Predictions of a model fitted to DFT for real and hypothetical materials:

Q: What does ML-DFT-r2SCAN give for the (710) face of FrYC<sub>2</sub>O<sub>6</sub> (space group C2/c)?
A: The ionisation energy is 5.94 eV.

Q: What does ML-DFT-r2SCAN give for the (011) face of BiCsOF<sub>4</sub> (space group Pmma)?
A: The ionisation energy is 7.45 eV.

Task: estimate the ML-DFT-r2SCAN result for the (10-10) face of YTiF<sub>7</sub> (yttrium titanium fluoride) (space group P6<sub>1</sub>).
Answer: ionisation energy 10.16 eV

Task: estimate the ML-r²SCAN+rVV10 result for the (332) face of TlAg<sub>31</sub>S<sub>16</sub> (thallium silver sulfide) (space group Imm2).
Answer: ionisation energy 5.56 eV

Q: What does ML-r²SCAN+rVV10 give for the (110) surface of BeZnSn2As4 (space group I-42m)?
A: The ionisation energy is 5.16 eV.

Q: What does ML-DFT-r2SCAN give for the (110) surface of CuZn2InSe4 (space group Pmn21)?
A: The ionisation energy is 5.33 eV.

Q: What does ML-r²SCAN+rVV10 give for the (001) face of Tl<sub>2</sub>GeS<sub>3</sub> (space group P-1)?
A: The ionisation energy is 5.33 eV.

Task: estimate the ML-DFT-r2SCAN result for the (10-1) surface of Y2ScZrO5N (space group P1).
Answer: ionisation energy 4.60 eV

Task: estimate the ML-DFT-r2SCAN result for the (110) face of GdSc<sub>3</sub>O<sub>6</sub> (gadolinium scandium oxide) (space group Ia-3).
Answer: ionisation energy 5.47 eV

Task: estimate the ML-r²SCAN+rVV10 result for the (100) face of LaAsO<sub>4</sub> (space group I4<sub>1</sub>/amd).
Answer: ionisation energy 7.39 eV

Q: What does ML-DFT-r2SCAN give for the (11-1) face of ordered Na<sub>0.5</sub>Li<sub>0.5</sub>AcSe<sub>2</sub> (space group P-1)?
A: The ionisation energy is 5.09 eV.

Task: estimate the ML-DFT-r2SCAN result for the (011) surface of LiSrBO3 (space group P21/c).
Answer: ionisation energy 4.70 eV

Task: estimate the ML-DFT-r2SCAN result for the (110) face of AgAlZrSe<sub>4</sub> (silver aluminum zirconium selenide) (space group P4<sub>1</sub>22).
Answer: ionisation energy 5.76 eV

Task: estimate the ML-DFT-r2SCAN result for the (100) face of MgVTe<sub>2</sub> (magnesium vanadium telluride) (space group I4<sub>1</sub>/amd).
Answer: ionisation energy 4.32 eV

Task: estimate the ML-DFT-r2SCAN result for the (101) face of chalcopyrite BeGeAs<sub>2</sub>.
Answer: ionisation energy 4.94 eV

Q: What does ML-DFT-r2SCAN give for the (021) surface of CuBi2O2(PO4) (space group C2/m)?
A: The ionisation energy is 4.72 eV.

Task: estimate the ML-r²SCAN+rVV10 result for the (010) face of ordered RbAlSe<sub>0.5</sub>S<sub>1.5</sub> (space group P-1).
Answer: ionisation energy 4.65 eV

Q: What does ML-DFT-r2SCAN give for the (310) face of SnGe<sub>2</sub>O<sub>6</sub> (space group C2)?
A: The ionisation energy is 7.96 eV.

Task: estimate the ML-DFT-r2SCAN result for the (210) surface of ZrO2 (space group Pbca).
Answer: ionisation energy 6.97 eV

Q: What does ML-DFT-r2SCAN give for the (0001) surface of Bi2CdI2 (space group R-3m)?
A: The ionisation energy is 5.18 eV.

Task: estimate the ML-DFT-r2SCAN result for the (0001) face of ZnPdWO<sub>6</sub> (zinc palladium tungsten oxide) (space group P312).
Answer: ionisation energy 7.75 eV

Task: estimate the ML-DFT-r2SCAN result for the (10-11) surface of Na3Ca3IO8 (space group R-3m).
Answer: ionisation energy 3.93 eV

Q: What does ML-DFT-r2SCAN give for the (010) surface of Ba6Sc2Ga4O15 (space group Cc)?
A: The ionisation energy is 4.29 eV.

Q: What does ML-DFT-r2SCAN give for the (01-15) face of SrPbTe<sub>2</sub> (strontium lead telluride) (space group R-3m)?
A: The ionisation energy is 4.75 eV.

Q: What does ML-DFT-r2SCAN give for the (10-10) face of Ga<sub>11</sub>AlO<sub>18</sub> (gallium aluminum oxide) (space group P3)?
A: The ionisation energy is 7.19 eV.

Task: estimate the ML-r²SCAN+rVV10 result for the (120) face of ordered Ga<sub>0.5</sub>Sc<sub>0.5</sub>N (space group Pna2<sub>1</sub>).
Answer: ionisation energy 4.44 eV

Task: estimate the ML-DFT-r2SCAN result for the (100) surface of SrReO3 (space group Pnnm).
Answer: ionisation energy 3.90 eV

Task: estimate the ML-DFT-r2SCAN result for the (110) surface of Cr3ScS6 (space group Pnnm).
Answer: ionisation energy 5.68 eV

Task: estimate the ML-DFT-r2SCAN result for the (212) surface of Li4Ni3Al5O16 (space group P-1).
Answer: ionisation energy 5.92 eV

Q: What does ML-DFT-r2SCAN give for the (001) surface of Li2ZnF4 (space group Cmmm)?
A: The ionisation energy is 7.76 eV.

Q: What does ML-DFT-r2SCAN give for the (100) face of AlHTe (space group P2<sub>1</sub>2<sub>1</sub>2<sub>1</sub>)?
A: The ionisation energy is 5.63 eV.

Task: estimate the ML-DFT-r2SCAN result for the (22-1) face of CsH<sub>2</sub>F<sub>3</sub> (space group C2/c).
Answer: ionisation energy 8.26 eV